Calculated results with some random noise added

With approximate HSE06, we obtain for Sr on La's site next to Zr on La's site in hexagonal La2O3 (P-3m1) (remark: the host may rearrange around Sr_La–Zr_La(-1)) a 0/-1 transition level relative to the CBM (downward) of 0.35 eV.

Calculations on a C atom occupying an O site in ferroelectric orthorhombic HfO2 with approximate HSE06 yield a -1/-2 thermodynamic level below the CBM of 2.99 eV.

With approximate HSE06, we obtain for Hf on In's site next to a vacancy of In in crystalline InGaZnO4, with Ga and Zn ordered in rows (remark: the host may rearrange around Hf_In–v_In(+1); Hf_In–v_In can rearrange into a lower defect) a depth of the +1/-1 level below the CBM of 1.9 eV.

With approximate HSE06, we obtain for Si in place of one Al atom in zinc-blende AlAs (F-43m) (remark: at or just beyond a band edge in HSE06) a CBM-referenced depth of ε(+1/-1) of 0.02 eV.